Estimates from a network trained on simulations for real and hypothetical materials (not first-principles results)

- Pr2Ru3B6 (space group C2/c, monoclinic): ML-r2SCAN Poisson ratio 0.266
- Sc3TlO6 (space group Cmc21, orthorhombic): ML-r2SCAN Poisson ratio 0.344
- MnCu3Te3 (space group R-3, rhombohedral): ML-r2SCAN Poisson ratio 0.348
- Ag8MnGa7O16 (space group C2/m, monoclinic): ML-r2SCAN Poisson ratio 0.365
- Nb3MoAs3P3O24 (space group R3): ML-r2SCAN+U Poisson ratio 0.224
- BaLaAg2O5 (space group P4/mmm, tetragonal): ML-r2SCAN Poisson ratio 0.322
- CaAgF4 (space group I4/mcm): ML-r2SCAN Poisson ratio 0.313
- YPt3Pb2 (space group P63/mmc, hexagonal): ML-r2SCAN Poisson ratio 0.367
- SrLa7Y16 (space group Im-3m, cubic): ML-r2SCAN Poisson ratio 0.238
- Zn2RhPtIn4 (space group Amm2): ML-r2SCAN Poisson ratio 0.361
- Mg5In24AgP15Pd3 (space group Immm, orthorhombic): ML-r2SCAN Poisson ratio 0.312
- Ag10Ru6NO (space group P41212, tetragonal): ML-r2SCAN+rVV10 Poisson ratio 0.359
- Li3Ga2NiPt7 (space group Pmmm, orthorhombic): ML-r2SCAN Poisson ratio 0.323
- La5Tl3 (space group I4/mcm): ML-r2SCAN Poisson ratio 0.317
- SrPtIrB2 (space group P4/nmm): ML-r2SCAN Poisson ratio 0.292
- Y2Tl (space group I4/mcm, tetragonal): ML-r2SCAN Poisson ratio 0.297